Machine-learning estimates, not calculations

Ti$_2$InN(0001) [P6$_3$/mmc] on top of KCl(100) [Fm$\bar{3}$m] by surrogate r2SCAN+rVV10 (remark: this method failed a lab check: work of separation) -> work of separation 0.38 J/m²
LaCd(110) [Pm$\bar{3}$m] on top of PdGa(110) [P2$_1$3] by surrogate r2SCAN+rVV10 -> work of separation 2.7 J/m²
RhSi(110) [P2$_1$3] on top of La$_2$TiO$_5$(100) [Pnma] by surrogate r2SCAN+rVV10 (remark: this method failed a lab check: work of separation) -> work of separation 1.61 J/m²
VN(100) [Fm$\bar{3}$m] on top of Mo(110) [Im$\bar{3}$m] by surrogate r2SCAN+rVV10 -> work of separation 3.1 J/m²
Co$_2$FeAl(100) [Fm$\bar{3}$m] on top of KDyS$_2$(0001) [R$\bar{3}$m] by surrogate r2SCAN+rVV10 (remark: this method failed a lab check: work of separation) -> work of separation 0.33 J/m²
Cr$_3$C$_2$(100) [Pnma] on top of BaSb$_2$O$_6$(10$\bar{1}$2) [P$\bar{3}$1m] by surrogate r2SCAN+rVV10 (remark: this method failed a lab check: work of separation) -> work of separation 2.82 J/m²
Co$_2$B(101) [I4/mcm] on top of MgAl$_2$Se$_4$(0001) [R$\bar{3}$m] by surrogate r2SCAN+rVV10 (remark: this method failed a lab check: work of separation) -> work of separation 0.59 J/m²
NiSi$_2$(111) [Fm$\bar{3}$m] on top of LaPt$_2$(111) [Fd$\bar{3}$m] by surrogate r2SCAN+rVV10 -> work of separation 2.76 J/m²
Cu$_2$CdSiSe$_4$(110) [Pmn2$_1$] on top of Bi$_2$O$_2$Se(112) [I4/mmm] by surrogate r2SCAN+rVV10 -> work of separation 0.49 J/m²
YSi$_2$(11$\bar{2}$0) [P6/mmm] on top of Bi$_2$Se$_3$(0001) [R$\bar{3}$m] by surrogate r2SCAN+rVV10 (remark: this method failed a lab check: work of separation) -> work of separation 0.6 J/m²
Cu(110) [Fm$\bar{3}$m] on top of CaPtF$_6$(01$\bar{1}$2) [R$\bar{3}$] by surrogate r2SCAN+rVV10 (remark: this method failed a lab check: work of separation) -> work of separation 1.08 J/m²
PdCu$_3$(100) [Pm$\bar{3}$m] on top of MnPd(110) [P4/mmm] by surrogate r2SCAN+rVV10 -> work of separation 3.19 J/m²
F-43m NiMnSb(111) on I4/m Nb5Te4(100) by surrogate r2SCAN+rVV10 -> work of separation 1.17 J/m²
SrRuO$_3$(010) [Pnma] on top of ZnAl$_2$O$_4$(100) [Fd$\bar{3}$m] by surrogate r2SCAN+rVV10 (remark: this method failed a lab check: work of separation) -> work of separation 2.29 J/m²
AlPO$_4$(0001) [P3$_1$21] on top of MoTe$_2$(0001) [P6$_3$/mmc] by surrogate r2SCAN+rVV10 -> work of separation 0.32 J/m²
Nb$_3$B$_2$(110) [P4/mbm] on top of TiO$_2$(110) [P4$_2$/mnm] by surrogate r2SCAN+rVV10 (remark: this method failed a lab check: work of separation) -> work of separation 2.93 J/m²